Neural-network predictions for materials that may not exist (not simulated directly):

At the ML-r²SCAN level, CaIn2Br6 (R3) shows a modulus of rigidity (G) of 4.04 GPa.
At the ML-r²SCAN+rVV10 level, the Pt(001)/NbB(010) interface (remark: this method failed a lab check) shows a work of separation W_sep of 5.48 J/m^2.
At the ML-r²SCAN level, Mg and Ge on each other's sites in Mg2GeO4 (P4122) (charge: 0) shows a formation energy of a pair of neighbouring anti-site defects of 1.23 eV.
At the ML-r²SCAN level, MoRh3 on AlAs(110) shows a specific interfacial energy of 0.62 J/m^2.
At the ML-r²SCAN with HSE06's shift level, amorphous Pb0.51Hf0.39Al0.1O1.44 (remark: a learned potential made the glass; this method failed a lab check) shows an estimated Tauc-plot optical bandgap of 3.14 eV.
At the ML-r²SCAN level, NiC4N6 (P42/mnm) shows an αV/3 at 300 K of 11.8 ×10⁻⁶ K⁻¹.
At the ML-r²SCAN+rVV10 level, amorphous Ga57Al27B16 oxide (remark: a learned potential made the glass) shows a density of 4.23 g/cc.
At the ML-r²SCAN+rVV10 level, Ag3VSe3O (R3m) (at 300 K) shows a lattice contribution to thermal conductivity in the isotopically pure limit of 0.80 W/mK.
At the ML-r²SCAN level, Gd2CoSi6Rh (I-4m2) shows an estimated VBM–CBM gap of 0.00 eV.
At the ML-r²SCAN+rVV10 level, Al(111) on ZrO2(001) (baddeleyite structure) (remark: this method failed a lab check) shows a work of separation W_sep of 1.34 J/m^2.
According to ML-r²SCAN+rVV10 with HSE06 band edges, the AlB2(10-12)/PbSe(111) contact (remark: this method failed a lab check) has an n-type SBH of -0.01 eV.
At the ML-r²SCAN level, amorphous MgBiOxNy (Mg:Bi = 70:30, O:N = 58:42) (remark: a learned potential made the glass) shows a total dielectric constant (electronic + ionic) of 16.6.
According to ML-r²SCAN+rVV10, La3InSe6(110) (Cmc21) (from the bulk band edges) has an ionization energy of 5.68 eV.
At the ML-r²SCAN+rVV10 level, the CaSe(100)/Ti5Si3(0001) interface (remark: this method failed a lab check) shows a work of separation W_sep of 1.32 J/m^2.
At the ML-DD-r²SCANH level, C16H14O4 (C2/m) shows an estimated VBM–CBM gap of 4.78 eV.
At the ML-HSE level, In3Sb4 (Fd-3) shows an estimated VBM–CBM gap of 0.00 eV.
According to ML-r²SCAN+rVV10, YVS4 (P-1) has a CBM effective mass of 2.44 mₑ.
According to ML-r²SCAN, the interface between Sn3Co and a-ZrO2 (remark: a learned potential made the glass) has an unrelaxed work of adhesion of 0.35 J/m^2.
At the ML-r²SCAN level, amorphous H38B39C16N7 at 1.856 g/cm³ (remark: a learned potential made the glass) shows a total dielectric constant (electronic + ionic) of 6.86.
According to ML-r²SCAN+U, Ni2InAlO5 (P-31m) has a ΔEf of -1.97 eV per atom.
At the ML-r²SCAN level, amorphous Zr0.66Si0.18Nb0.16O2.08 (remark: a learned potential made the glass) shows a total dielectric constant (electronic + ionic) of 18.8.
According to ML-r²SCAN+rVV10, CsHf10Cu4Sn10 (R3m) has a ΔEf of -0.36 eV per atom.
According to ML-r²SCAN with HSE06 band edges, a VRh/ZnS(001) stack (remark: this method failed a lab check) has an n-type SBH of 1.11 eV.
According to ML-r²SCAN+rVV10 with HSE06 band edges, Pm-3m MgPd(100) on Pm-3m LaAlO3(110) (remark: this method failed a lab check) has an n-type SBH of 0.93 eV.
According to ML-r²SCAN, BaPdZnGa (R3m) has a bare plasma frequency ωpl of 4.67 eV.
At the ML-r²SCAN level, MgScCo2Te2As2 (P-62m) shows a modulus of rigidity (G) of 37.7 GPa.
According to ML-HSE, the (110) surface of BaSe (F-43m) (from the bulk band edges) has an ionization energy of 5.17 eV.
At the ML-r²SCAN level, LaIrAuGe2 (R3m) shows a bare plasma frequency ωpl of 4.54 eV.
At the ML-RPBE level, NiAuH(001) (P4/nmm) shows a DFT-RPBE CO adsorption energy of -0.40 eV.
At the ML-r²SCAN+rVV10 with HSE06 band edges level, a substitutional Ta impurity at the Cd site in ordered Mg0.5Cd0.5S (P-4m2) (in the growth that favours it most) (remark: further charges may be stable) shows a formation energy (EF = Eg/2) of 1.29 eV.
According to ML-r²SCAN+rVV10 with HSE06 band edges, the MoSi2(110)/ML GaS contact (remark: this method failed a lab check) has an n-type SBH of 0.54 eV.
According to ML-HSE06+D3, Cs4K2O3 (C2/c) has a ΔEf of -1.00 eV per atom.